Calculated results with some random noise added

approximate HSE predicts that the Lu_Hf–W_Hf complex in monoclinic hafnium oxide (No. 14) has a pair binding energy (energy cost of separating the pair) for (Lu_Hf–W_Hf)^{2-} formed from Lu_Hf^{-} + W_Hf^{-} of -0.71 eV.